Surrogate-model predictions for possibly hypothetical materials (not simulated directly)

compound, space group, functional, rigidity modulus [GPa]
Mg8Sn9Bi2Te5S15, Aea2, ML-r²SCAN, 21.2
Bi4 Ca3 Hf4 K5 O24, P-43m, ML-r²SCAN, 87
N3 O1 Ti8, Immm, ML-PBEsol, 110
Ca4 La1 S8 Se8 Y7, Cc, ML-r²SCAN, 33.4
Li4Ca3Si2N6, C2/m, ML-r²SCAN+rVV10, 81
Ba1 Ga1 Pt2, R-3m, ML-r²SCAN, 28.5
O9 Ra3 Sc2 Ti1, C2, ML-r²SCAN+U, 68
Mn4 W1 Zr1, F-43m, ML-r²SCAN, 84
CsLi2Co3NiHg2F18, P-1, ML-r²SCAN, 21.1
CsSrNbS4, P21/m, ML-r²SCAN, 8.4
B3 H12 N1 P2, Amm2, ML-r²SCAN, 5.4
Ca1 Pb2 Se2 Te2, P-43m, ML-r²SCAN+rVV10, 5.9
Cs6 F24 Li3 Rb2 Sc3, P21, ML-r²SCAN, 11.8
Cr5Si2, I4/mmm, ML-r²SCAN, 123
Ac1 Ag5 Fe6 Ir3 Ni5, C2/m, ML-r²SCAN, 53
C1 Hf4 O1, P21/c, ML-r²SCAN+rVV10, 113